Machine-learning estimates, not calculations

ML-r²SCAN+rVV10 predicts that the SnF<sub>3</sub>(100)/PtAs<sub>2</sub>(100) interface has a work of separation (WoS) of 0.5 J/m^2.
ML-r²SCAN+rVV10 predicts that P4/mmm BaNb4O6(100) on I4/mmm WSi2(001) has a work of separation (WoS) of 2.73 J/m^2.
ML-r²SCAN+rVV10 gives Pnma GeSe(001) on R-3m UO2F2(0001) a work of separation (WoS) of 0.18 J/m^2.
ML-r²SCAN+rVV10 gives P-6m2 ZrTe(10-11) on Pnma MoO3(100) (remark: this method failed a lab check: work of separation) a work of separation (WoS) of 2.67 J/m^2.
ML-r²SCAN+rVV10 predicts that the LaNi<sub>2</sub>(111)/K(110) interface has a work of separation (WoS) of 0.5 J/m^2.
ML-r²SCAN+rVV10 predicts that F-43m NiMnSb(111) on Im-3m Ta(110) has a work of separation (WoS) of 3.7 J/m^2.
ML-r²SCAN+rVV10 predicts that the Mo<sub>3</sub>Si(111)/hexagonal BN(0001) interface (remark: this method failed a lab check: work of separation) has a work of separation (WoS) of 0.87 J/m^2.
ML-r²SCAN+rVV10 predicts that P6/mmm ThNi2(10-10) on P-6m2 NbN(10-10) has a work of separation (WoS) of 3.24 J/m^2.
ML-r²SCAN+rVV10 gives the TiH<sub>2</sub>(112)/CoSb<sub>3</sub>(110) interface (remark: this method failed a lab check: work of separation) a work of separation (WoS) of 1.98 J/m^2.
ML-r²SCAN+rVV10 predicts that the ThN(111)/GaSe(0001) (P6<sub>3</sub>/mmc) interface (remark: this method failed a lab check: work of separation) has a work of separation (WoS) of 1.96 J/m^2.
ML-r²SCAN+rVV10 gives P4/mbm Ta3B2(100) on I-42m V3S(101) a work of separation (WoS) of 4.58 J/m^2.
ML-r²SCAN+rVV10 predicts that the ThTe(110)/MnF<sub>2</sub>(100) interface (remark: this method failed a lab check: work of separation) has a work of separation (WoS) of 1.37 J/m^2.
ML-r²SCAN+rVV10 gives the Sr<sub>2</sub>B<sub>2</sub>O<sub>5</sub>(001)/GaSb(110) interface a work of separation (WoS) of 0.42 J/m^2.
ML-r²SCAN+rVV10 predicts that the hexagonal La(0001)/Mg<sub>2</sub>Sn(111) interface (remark: this method failed a lab check: work of separation) has a work of separation (WoS) of 1.61 J/m^2.
ML-r²SCAN+rVV10 gives the Cu(100)/YInO<sub>3</sub>(10-10) interface (remark: this method failed a lab check: work of separation) a work of separation (WoS) of 1.39 J/m^2.
ML-r²SCAN+rVV10 predicts that P63/mmc C(0001) on R3m ZrCl2(0001) (remark: this method failed a lab check: work of separation) has a work of separation (WoS) of 0.22 J/m^2.
ML-r²SCAN+rVV10 predicts that the Cu(100)/FeNi<sub>3</sub>(100) interface has a work of separation (WoS) of 4.72 J/m^2.
ML-r²SCAN+rVV10 gives the Cs<sub>2</sub>S(101)/AgScO<sub>2</sub>(0001) interface a work of separation (WoS) of 1.47 J/m^2.
ML-r²SCAN+rVV10 predicts that the Si<sub>2</sub>N<sub>2</sub>O(010)/Li<sub>2</sub>CN<sub>2</sub>(101) interface has a work of separation (WoS) of 1.66 J/m^2.
ML-r²SCAN+rVV10 gives the Cr<sub>5</sub>B<sub>3</sub>(001)/CaMg<sub>2</sub>As<sub>2</sub>(0001) interface (remark: this method failed a lab check: work of separation) a work of separation (WoS) of 2.13 J/m^2.
ML-r²SCAN+rVV10 gives Pm-3m LiTl(110) on R-3m MgCN2(01-12) (remark: this method failed a lab check: work of separation) a work of separation (WoS) of 0.55 J/m^2.
ML-r²SCAN+rVV10 predicts that the Ta(100)/Ta<sub>2</sub>O<sub>5</sub>(110) interface (remark: this method failed a lab check: work of separation) has a work of separation (WoS) of 2.47 J/m^2.
ML-r²SCAN+rVV10 predicts that Fd-3m ZrW2(110) on Pm-3m ScRh3(100) has a work of separation (WoS) of 5.96 J/m^2.
ML-r²SCAN+rVV10 predicts that Fd-3m YNi2(111) on P-3m1 HfSe2(0001) (remark: this method failed a lab check: work of separation) has a work of separation (WoS) of 1.68 J/m^2.
ML-r²SCAN+rVV10 predicts that the Mn<sub>2</sub>Au(001)/ScSb(100) interface has a work of separation (WoS) of 1.83 J/m^2.
ML-r²SCAN+rVV10 gives Cd(0001) on Zr-ended CaZrO3(010) (orthorhombic perovskite structure) (remark: this method failed a lab check: a work of adhesion's change between two substrates) an interfacial cleavage energy of 0.68 J/m^2.
ML-r²SCAN+rVV10 gives Cu(111) on B-ended Ta2B(001) (CuAl2 structure) (remark: this method has passed no lab check, and failed one on pairs that react) an interfacial cleavage energy of 3.68 J/m^2.
ML-r²SCAN+rVV10 gives the SrAg<sub>5</sub>(0001)/V<sub>3</sub>Sn(100) interface a work of separation (WoS) of 2.18 J/m^2.
ML-r²SCAN+rVV10 gives the TiB(210)/tetragonal GeO<sub>2</sub>(100) interface (remark: this method failed a lab check: work of separation) a work of separation (WoS) of 2.72 J/m^2.
ML-r²SCAN+rVV10 gives the ZrGe(001)/ScB<sub>12</sub>(110) interface a work of separation (WoS) of 2.8 J/m^2.
ML-r²SCAN+rVV10 gives I4/mmm Rb2HgO2(101) on P-3m1 CaMg2Bi2(0001) a work of separation (WoS) of 0.78 J/m^2.
ML-r²SCAN+rVV10 gives the PtSi(101)/PdAs<sub>2</sub>(111) interface a work of separation (WoS) of 2.19 J/m^2.